Surrogate-model predictions

We ran ML-predicted r2SCAN+rVV10 on Pm-3n Mo3Si(111) on P63/mmc Ru(10-10) and found that its work of separation (WoS) is 5.14 J m⁻².
When an As₂Te₃(001)/K₂S₃(100) junction is calculated with ML-predicted r2SCAN+rVV10, the work of separation (WoS) is 0.25 J m⁻².
When I4/mmm MoSi2(001) on P63/mmc La(0001) is calculated with ML-predicted r2SCAN+rVV10, the work of separation (WoS) is 3.37 J m⁻².
We ran ML-predicted r2SCAN+rVV10 on a LiTl(100)/AlP(100) junction (remark: this method failed a lab check: work of separation) and found that its work of separation (WoS) is 1.45 J m⁻².
When an YSi(010)/Sr(0001) junction is calculated with ML-predicted r2SCAN+rVV10, the work of separation (WoS) is 1.19 J m⁻².
We ran ML-predicted r2SCAN+rVV10 on a BaAgP(10-10)/Ca₂PI(10-14) junction and found that its work of separation (WoS) is 0.93 J m⁻².
We ran ML-predicted r2SCAN+rVV10 on a film of Ca(111) on ε-TaN-structured TaN(10−11) (remark: this method has passed no lab check, and failed one on pairs that react) and found that its interfacial cleavage energy is 2.28 J m⁻².
We ran ML-predicted r2SCAN+rVV10 on a BiGaO₃(010)/SrCu₂O₂(100) junction and found that its work of separation (WoS) is 0.94 J m⁻².
When a TaNi₂(110)/hexagonal C(0001) junction is calculated with ML-predicted r2SCAN+rVV10, the work of separation (WoS) is 0.81 J m⁻².
We ran ML-predicted r2SCAN+rVV10 on a film of Sc(0001) on ε-TaN-structured TaN(11−20) (remark: this method has passed no lab check, and failed one on pairs that react) and found that its interfacial cleavage energy is 3.94 J m⁻².
When a CoGe(001)/AlAs(100) junction is calculated with ML-predicted r2SCAN+rVV10 (remark: this method failed a lab check: work of separation), the work of separation (WoS) is 2.74 J m⁻².
We ran ML-predicted r2SCAN+rVV10 on a TaB(010)/hexagonal CdS(11-20) junction (remark: this method failed a lab check: work of separation) and found that its work of separation (WoS) is 2.31 J m⁻².
We ran ML-predicted r2SCAN+rVV10 on a Mo₃Ga(100)/TiSi(110) junction and found that its work of separation (WoS) is 4.49 J m⁻².
We ran ML-predicted r2SCAN+rVV10 on a SrF₂(110)/FeSe₂(101) junction and found that its work of separation (WoS) is 0.29 J m⁻².
When Fd-3m TiW(110) [bcc (110)] on Fm-3m HfO2(110) is calculated with ML-predicted r2SCAN+rVV10 (remark: this method failed a lab check: work of separation), the work of separation (WoS) is 2.47 J m⁻².
We ran ML-predicted r2SCAN+rVV10 on Ce(001) on ZrC(110) (rock salt structure) (remark: this method has passed no lab check, and failed one on pairs that react) and found that its interfacial cleavage energy is 3.7 J m⁻².